Estimates, from a fitted model

# ML-estimated bulk modulus K [GPa]; ML-estimated linear coefficient of thermal expansion [10⁻⁶/K]; ML-estimated Debye temperature [K]
strontium arsenate 82 14.4 390
Cu1 O3 Sc1 160 8.4 550
La0.7Gd0.3 28.9 8.8 150
Zn2.197O0.2Mn0.588Si4 104 11.7 470
Bi0.6Sr0.4FeO2.925 121 9.5 370
SmF2.7O0.3 107 15.7 360
Cs3Te4 13.2 32.4 120
Nb2O 231 7.3 450
P1 Ta2 231 7.9 350
Cs2NiSe2 17.6 28.8 130
Ho1 I1 O4 Pr2 (P4/mmm, no. 123) 76 13.0 270
V0.94Cr0.06 170 8.5 400
Cl1 Co1 Se1 33.2 15.6 230
Ta0.1C0.9 186 4.5 700
Ca1 Eu2 O6 Ru1 143 9.4 390
rubidium zirconate 51 18.8 280
Cu1 Ru2 231 9.1 440
N1 Rb1 16.7 34.5 170
Bi1 Si1 (Immm, no. 71) 41.8 15.5 170
Ge3 Rh5 203 12.1 320
In0.31Sb1.69S0.006 40.5 14.9 180
Cu1 Si1 Ta2 212 8.3 340
La1 Ni1 (Pm-3m, no. 221) 54 13.6 170
Ir1 O4 Pb1 94 11.9 260